Learned estimates of DFT results for materials that may not exist (not first-principles results):

According to ML-DFT (r2SCAN), orthorhombic Cu2O4Zn3 [Pmc21] (at a temperature of 300 K) has a heat-capacity-weighted phonon–phonon linewidth in per cent of frequency of 2.05.